Estimates from a network trained on simulations for known or invented materials

Task: estimate the ML-r2SCAN result for Ti12AgZn3 (space group P4/mmm).
Answer: elastic constant (C44) 73 GPa

Q: What does ML-r2SCAN give for orthorhombic HfNiRhGa (space group #47)?
A: The elastic constant (C44) is 82 GPa.

Task: estimate the ML-r²SCAN+U result for triclinic NiMn3Cr2(PO4)6 (space group #1).
Answer: elastic constant (C44) 56 GPa

Task: estimate the ML-r2SCAN result for Rh4GeAl5 (space group P4/mmm).
Answer: elastic constant (C44) 97 GPa

Task: estimate the ML-r2SCAN result for Ru3Hf2Si (space group Cmmm).
Answer: elastic constant (C44) 101 GPa

Task: estimate the ML-r2SCAN result for tetragonal EuNi2As2 (space group #139).
Answer: elastic constant (C44) 58 GPa

Task: estimate the ML-r2SCAN result for monoclinic V12Sn3Ir2Pt18Rh5 (space group #11).
Answer: elastic constant (C44) 113 GPa

Q: What does ML-r2SCAN give for orthorhombic LaNi2Al5 (space group #71)?
A: The elastic constant (C44) is 61 GPa.